Estimates for ideal, clean interfaces

Pm-3m Ba3SnO(110) on I-43m Pd16S7(110) | surrogate r2SCAN+rVV10 | work per unit area to separate the interface into two free surfaces 1.8 J/m^2
Fe3Al(100)/BaSnO3(100) | surrogate r2SCAN+rVV10 (remark: this method failed a lab check: work of separation) | work per unit area to separate the interface into two free surfaces 2.99 J/m^2
Fe2B(001)/CaWO4(001) | surrogate r2SCAN+rVV10 (remark: this method failed a lab check: work of separation) | work per unit area to separate the interface into two free surfaces 1.44 J/m^2
Ta5Si3(110)/MgAu(100) | surrogate r2SCAN+rVV10 | work per unit area to separate the interface into two free surfaces 3.09 J/m^2
V3Sn(100)/ScN(100) | surrogate r2SCAN+rVV10 (remark: this method failed a lab check: work of separation) | work per unit area to separate the interface into two free surfaces 2.26 J/m^2
NaYS2(10-14)/LaGaO3(100) | surrogate r2SCAN+rVV10 | work per unit area to separate the interface into two free surfaces 1.12 J/m^2
cubic HfO2(111)/SiC(111)A [F-43m] | surrogate r2SCAN+rVV10 | work per unit area to separate the interface into two free surfaces 2.46 J/m^2
Ge(110)/RbLaO2(10-14) | surrogate r2SCAN+rVV10 | work per unit area to separate the interface into two free surfaces 0.76 J/m^2
Pca21 ZrO2(100) on Fm-3m PrN(100) | surrogate r2SCAN+rVV10 | work per unit area to separate the interface into two free surfaces 1.74 J/m^2
Ru(0001) on B-terminated MoB2(0001) (rhombohedral MoB2 type) | surrogate r2SCAN+rVV10 (remark: this method has passed no lab check, and failed one on pairs that react) | reversible work per unit area to separate the interface into two free surfaces 4.65 J/m^2
Ti3Se4(10-10)/cubic HfO2(110) | surrogate r2SCAN+rVV10 (remark: this method failed a lab check: work of separation) | work per unit area to separate the interface into two free surfaces 1.81 J/m^2
FePt(001)/MgH2(110) | surrogate r2SCAN+rVV10 (remark: this method failed a lab check: work of separation) | work per unit area to separate the interface into two free surfaces 2.8 J/m^2